Estimates, from a fitted model

compound | ML-estimated average volume per atom [Å³]
LaBe5VO11 is 10.7
Y3Ag3Sb8 is 25
Y5ZrBr3O5 is 19.1
Mn2MgPbO6 is 11.4
SiHg2GeSb4 is 29
La2TiV0.95Cr0.05O6 is 12.2
ErFNaO4V is 13.2
Na4SbF9 is 13.2
CoH6C3O6S is 10.1
NiGe4Ir is 15.9
Li8Cl3O10 is 11.8
CoOCl is 15.7
LaFeRhO6 is 12.5
Ba3Sr2V2As2O14 is 15.2
PH11C3NO4 (P2_1/c, monoclinic) is 8.5
Sr4V2(S2O7)3 is 13.6
Ag2SnH2Cl4O is 19.7
H10PdC3S2Cl2O is 12.1
Tb2Ti3C4 is 13.6
RbMgP3O9 is 13.8
Na4InAg2P3 is 22
Re4Sn12I is 23
CaAs10S6O10 is 19.4
Ba2CoTe3 is 35